According to ML-r2SCAN+U, LiVS4N2O9 (space group P1, No. 1) (absolute temperature 300 K) has an isotopically pure lattice thermal conductivity of 1.77 W/m-K.